Machine-learning estimates for real and hypothetical materials (not simulated directly):

1. C24 Ca11 Zn1 (Ama2, orthorhombic), sulfur at the carbon position: ML-DFT-HSE06 (remark: further charges may be stable) acceptor ionization energy (0/-1) 1.5 eV